In place of calculations or measurements, all entries below give a machine-learned model's estimate of what the named method would yield. Some random noise has been added.

For the E_bind (energy cost of separating the pair) for neutral pair from neutral constituents of V_O–Mo_Ce in fluorite CeO2, surrogate HSE06 yields about 0.9 eV.
In the surrogate HSE06 description of the nearest-neighbour configuration of tin at a site normally held by W and selenium substituting for S in monolayer WS2, the pair binding energy (energy of the isolated neutral defects minus that of the neutral pair) is about 0.6 eV.
Note that the surrogate HSE06 binding energy (neutral defects, energy cost of separating the pair) for a vacancy of Se next to interstitial B in zinc-blende ZnSe (F-43m) is 3.1 eV.
Density functional theory with surrogate r2SCAN puts the dopant segregation energy for palladium at an interstitial site at the boundary between Ge(001) and a film of Tl (remark: an idealized interface) at -1.67 eV.
Surrogate r2SCAN segregation energy per dopant atom for the selenium-on-Ge substitution at the plane of contact between Hf5Si3 (Mn5Si3 type) and Ge(001) (remark: an idealized interface): -3.5 eV.
Surrogate HSE06 puts the binding energy (positive = bound) for neutral pair from neutral constituents for Wᵢ–Bᵢ in zinc blende SiGe (F4̄3m, long-range-ordered alloy) at 1.68 eV.
Surrogate r2SCAN | an interface between Ir (fcc) and Si(001) containing a single lithium interstitial (remark: an idealized interface) | dopant segregation energy (positive if the dopant prefers the semiconductor interior to every interface site) | -1.3 eV
For interstitial gold attached to a vacancy whose nearest neighbours include four In in diamond-cubic Ge (Fd-3m), the interstitial binding energy (relative to the existing neutral cluster and a distant neutral interstitial, positive if bound) expected from surrogate HSE06 is 2.57 eV.
With surrogate r2SCAN, the best-site segregation energy (interface minus semiconductor interior) for aluminum at an interstitial site at the junction of La and SiGe(001) (remark: an idealized interface) is -2.7 eV.
Checked the surrogate r2SCAN segregation energy (final minus initial energy as the dopant leaves the semiconductor interior for the best interface site) for ruthenium at an interstitial site at the interface between Hf5Ga3 (relaxed from COD 1523286) and Si(001) (remark: an idealized interface) and got -2.6 eV.
For the Eb (positive means attraction) for neutral defects of substitutional Si on the N site neighboring substitutional Ba on the Al site in wurtzite aluminium nitride (P6_3mc), surrogate HSE06 yields 2.9 eV.
For the pair binding energy for neutral defects (positive means attraction) for interstitial O next to interstitial S in diamond cubic Si (Fd-3m), the surrogate HSE06 value is about 0.71 eV.
Here the E$_b$ for neutral pair from neutral constituents (> 0 is attractive) for substitutional Al adjacent to substitutional vanadium in α-germanium is given by surrogate HSE06 as 0.85 eV.
The surrogate r2SCAN prediction for the interfacial dopant segregation energy of an interface between HfRh3 and Si(110) containing an interstitial chlorine atom (remark: an idealized interface) is about -3.1 eV.
